Estimates, from a fitted model

In contrast, SrLiTmF6 has an ML-estimated elastic constant c44 of 47.0 GPa.
O₇Pb₂Y₂ (RT): ML-estimated elastic constant C44 = 90 GPa
A: P63/mmc Os0.75Cu0.25 has an ML-estimated C44 of 153 gigapascals.